1. RbK5F6 (C2/m): ML-r²SCAN highest zone-centre LO frequency 316 cm⁻¹
2. K5Ga4Ge4 (Ama2): ML-r²SCAN mass density 3.50 g/cm3
3. Sc4MgZn5 (P4/mmm): ML-r²SCAN localised surface plasmon Q factor (−ε_1/ε_2) for 633 nm light 0.11
4. RhGeTe (P2_1/c): ML-r²SCAN predicted minimum direct band gap with spin-orbit coupling 0.63 eV